Machine-learning estimates, not calculations

* rock-salt HoS(100)/orthorhombic Cu2SnTe3(010) interface: ML-predicted r²SCAN+rVV10 interfacial work of separation 0.8 J/m²
* γ′-Cu3Al(100)/tetragonal Ag4SiO4(110) interface: ML-predicted r²SCAN+rVV10 (remark: this method failed a lab check: work of separation) interfacial work of separation 2.5 J/m²
* tetragonal Ti5Si4(100)/trigonal Pd3P2S8(0001) interface: ML-predicted r²SCAN+rVV10 (remark: this method failed a lab check: work of separation) interfacial work of separation 1.8 J/m²
* rhombohedral Ni3Se2(01-12)/tetragonal BaHfN2(001) interface: ML-predicted r²SCAN+rVV10 (remark: this method failed a lab check: work of separation) interfacial work of separation 0.7 J/m²
* tetragonal Mn3Ga(001)/monoclinic BiVO4(010) interface: ML-predicted r²SCAN+rVV10 (remark: this method failed a lab check: work of separation) interfacial work of separation 2.2 J/m²
* P21/c Co2Al9(101) on Imma MgB7(001): ML-predicted r²SCAN+rVV10 (remark: this method failed a lab check: work of separation) interfacial work of separation 3.1 J/m²
* Fm-3m LaS(100) on Fm-3m NdSb(100): ML-predicted r²SCAN+rVV10 interfacial work of separation 0.8 J/m²
* CaCu5-type ThIr5(0001)/cubic YB12(111) interface: ML-predicted r²SCAN+rVV10 interfacial work of separation 6.6 J/m²
* Cmcm LaRh(111) on I4/mmm MoSi2(001): ML-predicted r²SCAN+rVV10 interfacial work of separation 3 J/m²
* hexagonal NiSb(10-11)/cubic PbS(100) interface: ML-predicted r²SCAN+rVV10 (remark: this method failed a lab check: work of separation) interfacial work of separation 1.3 J/m²
* B2 HoRh(110)/cubic CoAl2O4(110) interface: ML-predicted r²SCAN+rVV10 (remark: this method failed a lab check: work of separation) interfacial work of separation 2.6 J/m²
* monoclinic Nb2Se(001)/ferroelectric orthorhombic HfO2(110) interface: ML-predicted r²SCAN+rVV10 (remark: this method failed a lab check: work of separation) interfacial work of separation 1.3 J/m²